Estimated by a model fitted to DFT

FeRh (100) (Pm-3m) on top of ZrO2 (110) (P21/c) / ML-predicted r2SCAN+rVV10 (remark: this method failed a lab check: work of separation) / work of separation: 1.69 J/m²
film of Zr (0001) on baddeleyite-type HfO2 (001) / ML-predicted r2SCAN+rVV10 (remark: this method failed a lab check: a work of adhesion's change between two substrates) / work of separation: 2.61 J/m²
BaSnO3 (100) (Pm-3m) on top of PdP2O6 (010) (Pmna) / ML-predicted r2SCAN+rVV10 / work of separation: 0.76 J/m²
P63/mcm Y5Ge3(10-10) on P63/m Nb3Se4(10-10) / ML-predicted r2SCAN+rVV10 / work of separation: 2.09 J/m²
LiGa (100) (Fd-3m) on top of Cu2O (111) (Pn-3m) / ML-predicted r2SCAN+rVV10 (remark: this method failed a lab check: work of separation) / work of separation: 1.78 J/m²
In(101) on NiSi2(111) (fluorite structure) / ML-predicted r2SCAN+rVV10 (remark: this method has passed no lab check, and failed one on pairs that react) / work of separation: 1.39 J/m²
I-42d AgAlSe2(110) on P21/c La2Si2O7(001) / ML-predicted r2SCAN+rVV10 / work of separation: 0.95 J/m²
LaNbO4 (110) (C2/c) on top of ThO2 (111) (Fm-3m) / ML-predicted r2SCAN+rVV10 / work of separation: 0.95 J/m²
Pt (110) (Fm-3m) on top of YGe3 (010) (Cmcm) / ML-predicted r2SCAN+rVV10 / work of separation: 5.12 J/m²
LaMg3 (111) (Fm-3m) on top of WSe2 (0001) (P63/mmc) / ML-predicted r2SCAN+rVV10 (remark: this method failed a lab check: work of separation) / work of separation: 0.89 J/m²
Fd-3m SrPd2(110) on Pbcm TlF(100) / ML-predicted r2SCAN+rVV10 (remark: this method failed a lab check: work of separation) / work of separation: 0.97 J/m²
Fm-3m Pt(111) on Pa-3 PdAs2(111) / ML-predicted r2SCAN+rVV10 / work of separation: 3.34 J/m²
V3Ge (100) (Pm-3n) on top of KH (110) (Fm-3m) / ML-predicted r2SCAN+rVV10 (remark: this method failed a lab check: work of separation) / work of separation: 1.14 J/m²
Ti2InN (0001) (P63/mmc) on top of CaGeN2 (110) (I-42d) / ML-predicted r2SCAN+rVV10 (remark: this method failed a lab check: work of separation) / work of separation: 3.11 J/m²
Os (10-11) (P63/mmc) on top of ZrNi3 (10-11) (P63/mmc) / ML-predicted r2SCAN+rVV10 / work of separation: 5.36 J/m²
V (110) (Im-3m) on top of Ba2SnO4 (001) (I4/mmm) / ML-predicted r2SCAN+rVV10 (remark: this method failed a lab check: work of separation) / work of separation: 1.2 J/m²
Cu (111) (Fm-3m) on top of CaMg2As2 (0001) (P-3m1) / ML-predicted r2SCAN+rVV10 (remark: this method failed a lab check: work of separation) / work of separation: 1.37 J/m²
V (110) (Im-3m) on top of Mo3Ge (100) (Pm-3n) / ML-predicted r2SCAN+rVV10 / work of separation: 4.98 J/m²
Sr2TiO4 (001) (I4/mmm) on top of BaTe3 (001) (P-421m) / ML-predicted r2SCAN+rVV10 / work of separation: 0.35 J/m²
PdCu3 (111) (Pm-3m) on top of TlSbTe2 (0001) (R-3m) / ML-predicted r2SCAN+rVV10 (remark: this method failed a lab check: work of separation) / work of separation: 0.86 J/m²
Cu2O (111) (Pn-3m) on top of CaCrO4 (110) (I41/amd) / ML-predicted r2SCAN+rVV10 / work of separation: 1.19 J/m²
Cd(0001) on Ca-ended CaZrO3(010) (orthorhombic perovskite structure) / ML-predicted r2SCAN+rVV10 (remark: this method failed a lab check: a work of adhesion's change between two substrates) / work of separation: 0.71 J/m²
Mg (10-10) (P63/mmc) on top of MnTe (0001) (P63/mmc) / ML-predicted r2SCAN+rVV10 (remark: this method failed a lab check: work of separation) / work of separation: 0.85 J/m²
TiGe2 (001) (Fddd) on top of Pb (110) (Fm-3m) / ML-predicted r2SCAN+rVV10 / work of separation: 1.27 J/m²